Calculated results with some random noise added

- cuprite Cu$_2$O [Pn$\bar{3}$m], H interstitial migration, q = +1: approximate r2SCAN meta-GGA migration barrier (in all three dimensions) 0.58 eV
- zinc-blende GaAs, substitutional Si impurity at the As site next to a substitutional C impurity at the As site: approximate HSE06 hybrid DFT binding energy (positive if they attract) (between neutral defects) -0.37 eV